Calculated results with some random noise added

Formula  Symmetry  System  Theory  Transition level above valence band (+2/0) [eV]
indium gallium zinc oxide  #10  Al–vacancy defect pair (Al_Ga–V_O), ordered arrangement of the alloy atoms  approximate DFT-HSE06  2.47